Source of all values: a machine-learned model estimating the named method's output, not calculations or measurements. Some random noise has been added.

Based on ML-DFT (r2SCAN), the minimum segregation energy (interface minus semiconductor interior, at the most favourable site) for substitutional B on the Si site in the interfacial region of NiGa (CsCl type)/SiGe(110) (remark: an idealized interface) is estimated at -1.0 eV.
ML-hybrid DFT (HSE06) interstitial binding energy (relative to the existing neutral cluster and a distant neutral interstitial, positive if bound) for Na at an interstitial site added to a vacancy decorated with three Be on adjacent substitutional sites in diamond cubic Si (Fd-3m): about 3.3 eV.
At the ML-hybrid DFT (HSE06) level, the binding energy (positive if they attract) (between neutral defects) for an interstitial O atom paired with substitutional Br on the Ge site in zinc-blende SiGe (ordered alloy structure) is about 2.60 eV.
For a platinum–cobalt defect pair (Pt$_\text{Ge}$–Co$_\text{Ge}$) in diamond-cubic Ge (Fd$\bar{3}$m), the E$_b$ for neutral pair from neutral constituents (energy released on pairing) expected from ML-hybrid DFT (HSE06) is -0.2 eV.
For Cu(111) on B-ended ZrB2(0001) (aluminium diboride type) with 13.2 atoms/nm² of F between them (remark: this method has passed no lab check, and failed one on pairs that react), the work of separation (relaxed, with the impurity staying on whichever surface gives the lower energy) at the ML-r²SCAN+rVV10 level of theory is 0.65 J/m2.
The ML-hybrid DFT (HSE06) data give the E_bind (isolated defects minus complex) for neutral pair from neutral constituents for the hydrogen-antimony pair (Hᵢ–Sb_S) in tungstenite (WS₂) (P6₃/mmc) as 1.1 eV.
Using ML-hybrid DFT (HSE06), we find that the Eb for neutral defects (positive if bound) for the Cᵢ–Ruᵢ pair in rhombohedral perovskite AlLaO₃ is 4.25 eV.
Estimated interfacial segregation energy (energy at the preferred interface site, taking the semiconductor interior as zero) for O at an interstitial site at the plane of contact between La5Si3 and Si(001) (remark: an idealized interface) (ML-DFT (r2SCAN)): -1.70 eV.
For substitutional S on the Si site at an interface site in the V3Ge/Si(111) stack (remark: an idealized interface), the ML-DFT (r2SCAN) segregation energy per atom (most stable interface position minus a position inside the semiconductor) is about -2.6 eV.
Within ML-hybrid DFT (HSE06), the association energy (energy released on pairing) for neutral defects for the (F(S) + Fe(i)) complex in zinc-blende ZnS comes to 1.2 eV.
Within ML-DFT (r2SCAN), the work of separation after relaxation for the Pb(001)/RhSi(110) (FeSi type) boundary decorated with 8.1 atoms of H per square nanometre (remark: not checked against measurements) comes to 0.5 J/m2.
As for the In-Ag pair (In(Si)–Ag(i)) in zinc blende Si0.5Ge0.5 (ordered alloy structure), the complex binding energy (positive means attraction) for neutral defects with ML-hybrid DFT (HSE06) comes out at about 1.85 eV.
The short answer is that the ML-DFT (r2SCAN) segregation energy (negative when the best interface site is more stable than a site inside the semiconductor) for substitutional P on the Si site at the buried interface of Hf5Ga3-covered Si(001) (remark: an idealized interface) is -2.0 eV.
Here the relaxed separation energy per unit area for the Ti(0001)/VSi-ended V3Si(001) (A15 type) interface after the addition of an amount of F equivalent to 1/4 ML (remark: this method has passed no lab check, and failed one on pairs that react) is given by ML-r²SCAN+rVV10 as about 3.03 J/m2.
The table lists the ML-r²SCAN+rVV10 relaxed work of separation (impurity left on the energetically preferred surface) for the interface between Sn(100) and Si-ended Ti3SiC2(0001) (312 MAX type) containing N at a coverage of 1.10 ML (remark: this method has passed no lab check, and failed one on pairs that react) as 0.4 J/m2.
Using ML-hybrid DFT (HSE06), we find that the binding energy of the complex (> 0 is attractive) for neutral defects for a gold–vacancy defect pair (Au<sub>i</sub>–V<sub>O</sub>) in cubic Y<sub>2</sub>O<sub>3</sub> is about 6.3 eV.
For reference, the ML-hybrid DFT (HSE06) complex binding energy (neutral pair from neutral constituents, positive = bound) for an O–P defect pair (O_Ge–P_Si) in zinc-blende SiGe (F-43m, alloy in an ordered configuration) is 1.30 eV.
The short answer is that the ML-DFT (r2SCAN) work of separation (relaxed, with the impurity staying on whichever surface gives the lower energy) for Bi(0001) on Mo-ended SrMoO3(001) (cubic perovskite type) with a sheet density of 5.5e14 Zr atoms per cm² trapped beneath the film (remark: not checked against measurements) is 1.98 J/m2.
